Machine-learning estimates, not calculations

| Crystal | Space group | System | Method | Remark | Result |
|---|---|---|---|---|---|
| alpha-quartz GeO2 | P3_121 | antimony–carbon complex (Sb_Ge–C_O) | estimated hybrid DFT (HSE06) | shallow levels aren't counted | ε(+3/+1) − E_v 1.59 eV |
| HfZrO4 | Pc | Fe on Zr's site next to Li on Hf's site, an ordered alloy | ML-estimated hybrid DFT (HSE06) | - | pairing energy (Fe_Zr′′ + Li_Hf′′′ -> (Fe_Zr-Li_Hf)′′′′′, > 0 is attractive) -0.71 eV |
| wurtzite BeO | P6_3mc | lanthanum–boron complex (La_Be–B_Be) | estimated hybrid DFT (HSE06) | - | pairing energy (B_Be′′′ + La_Be′ -> (B_Be-La_Be)′′′′, > 0 is attractive) 2.46 eV |
| 3C-SiC | - | diffusion of carbon-site cadmium via carbon vacancies, charge state 0 | ML-hybrid DFT (HSE06) | - | migration barrier 5.83 eV |
| m-HfO2 | - | vacancy–molybdenum complex (V_Hf–Mo_Hf) | surrogate hybrid DFT (HSE06) | - | pairing energy (neutral pair from neutral constituents, > 0 is attractive) 2.95 eV |
| tetragonal ZrSiO4 | I4_1/amd | selenium–selenium complex (Se_O–Se_O) | ML-predicted hybrid DFT (HSE06) | shallow levels aren't counted | ε(+3/+2) − E_v 0.75 eV |
| monoclinic ZrO2 | - | molybdenum interstitial migration, charge state +1 | ML-predicted DFT (r2SCAN) | - | migration barrier 2.66 eV |
| bixbyite Sc2O3 | - | molybdenum interstitial migration, charge state +6 | estimated DFT (r2SCAN) | - | migration barrier 2.37 eV |
| C | Fd-3m | P on C's site next to Y on C's site | ML-hybrid DFT (HSE06) | - | pairing energy (neutral pair from neutral constituents, > 0 is attractive) 2.69 eV |
| θ-Al2O3 | C2/m | Mg on Al's site next to Mg on Al's site | ML-hybrid DFT (HSE06) | shallow levels aren't counted | acceptor ionization energy (0/-1) 0.74 eV |
| hexagonal BN | - | tantalum–phosphorus complex (Ta_B–P_B) | estimated hybrid DFT (HSE06) | - | pairing energy (P_B′ + Ta_B′ -> (P_B-Ta_B)′′, > 0 is attractive) 1.81 eV |
| quartz (SiO2) | P3_221 | chromium–boron complex (Cr_i–B_Si) | ML-estimated hybrid DFT (HSE06) | - | pairing energy (B_Si′ + Cr_i^•• -> (B_Si-Cr_i)^•, > 0 is attractive) 3.77 eV |